{"compound": "triclinic B18F6Ag2N14", "space_group": "P-1", "method": "ML-r²SCAN + SOC", "r2SCAN+SOC band gap [eV]": 2.02}
{"compound": "orthorhombic BaAg2Te2", "space_group": "Pnma", "method": "ML-DFT-HSE06", "predicted min. direct gap (incl. SOC) [eV]": 1.28}
{"compound": "tetragonal Ca5Ge2Sb", "space_group": "I4/mcm", "method": "ML-DFT-r2SCAN", "bulk-to-shear modulus ratio": 1.28}
{"compound": "monoclinic Cu2CdSiSe4", "space_group": "P21/c", "method": "ML-DFT-r2SCAN", "ω_max [cm-1]": 428}
{"compound": "cubic Er2Co21Zn6", "space_group": "Fm-3m", "method": "ML-DFT-r2SCAN", "largest frequency gap in the phonon band structure [cm-1]": 7}
{"compound": "monoclinic HgBiO2Br", "space_group": "P21/m", "method": "ML-r²SCAN+rVV10", "E_CB2 − E_CB1 [eV]": 0.84}
{"compound": "PdAs2", "space_group": "P21/c", "system": "neutral Pd vacancy", "method": "ML-DFT-r2SCAN", "total magnetic moment change ΔM upon vacancy formation [μ_B]": -0.002}
{"compound": "tetragonal Sc5AgAl4", "space_group": "P4/mmm", "method": "ML-DFT-r2SCAN", "lowest of the three principal unscreened plasma energies [eV]": 2.22}